At the ML-DFT-r2SCAN level, AlTa6N7 (R-3m) shows a bulk modulus of 343 GPa.
At the ML-r²SCAN+rVV10 with HSE06 band edges level, Ca(111) on Si3N4(10−10) (α-silicon nitride structure) shows an electron barrier of 3.31 eV.
At the ML-r²SCAN with hybrid band edges level, a-Al0.9Ta0.1O1.6 on a WS2 monolayer substrate (remark: a learned potential made the glass; this method failed a lab check) shows an electron barrier of 1.83 eV.
At the ML-DFT-r2SCAN level, SrCl2F8 (Pban) shows an estimated band gap of 4.00 eV.